Output of a DFT surrogate (not simulated directly)

Within ML-r2SCAN, the (10-13) surface of Re6OsCo (P-3m1) is found to have a surface energy of 3.23 J/m2.
Within ML-r²SCAN+rVV10, monoclinic In₂PdRhUZr(010) surface (Pc, No. 7) is found to have a surface energy of 1.66 J/m2.